Estimated by a model fitted to DFT

compound	symmetry	case	theory	result
m-HfO2	-	(Al_Hf–Cr_i) defect complex	estimated hybrid DFT (HSE06)	complex binding energy (neutral pair from neutral constituents, positive = bound) 4.05 eV
ordered Hf0.5Zr0.5O2	Pc	(La_Hf–Na_Zr) defect complex, compositionally ordered alloy	ML-estimated hybrid DFT (HSE06)	complex binding energy (La_Hf⁻¹ + Na_Zr⁻³ ⇌ (La_Hf–Na_Zr)⁻⁴, positive = bound) -0.26 eV